Estimated by a model fitted to DFT

MoC(10-10) [P-6m2]/Tc(10-10) [P6_3/mmc] interface by ML-predicted r2SCAN+rVV10 => work of separation 5.42 J/m²
Cu(110) [Fm-3m]/SrZrO3(001) [Pnma] interface by ML-predicted r2SCAN+rVV10 (remark: this method failed a lab check: work of separation) => work of separation 1.19 J/m²
Pt(110) [Fm-3m]/P2O5(100) [Pnma] interface by ML-predicted r2SCAN+rVV10 (remark: this method failed a lab check: work of separation) => work of separation 0.43 J/m²
Au(001) on TiSi2(111) (C49 structure) by ML-predicted r2SCAN+rVV10 (remark: this method has passed no lab check, and failed one on pairs that react) => work of separation 2.25 J/m²
Pd3Sn(111) [Pm-3m]/SrGeTeO6(0001) [P312] interface by ML-predicted r2SCAN+rVV10 (remark: this method failed a lab check: work of separation) => work of separation 0.53 J/m²
Sc(0001)/YF3(010) by ML-predicted r2SCAN+rVV10 (remark: this method failed a lab check: a work of adhesion's change between two substrates) => work of separation 1 J/m²
Fm-3m YP(100) on P-4m2 AlInAs2(100) [zincblende (110)] by ML-predicted r2SCAN+rVV10 (remark: this method failed a lab check: work of separation) => work of separation 1.02 J/m²
Fm-3m Pd(110) on Fd-3m ZnGa2O4(110) by ML-predicted r2SCAN+rVV10 (remark: this method failed a lab check: work of separation) => work of separation 1.5 J/m²